Surrogate-model predictions

Calculations on the Zr3O (10-11)/Sr (10-10) interface with ML-estimated r2SCAN+rVV10 yield a work of separation of 1.53 J/m².